1. ordered Cs0.5Li0.5GeCl3 (R3): ML-r2SCAN+rVV10 electron mass (along c) 1.25 m_e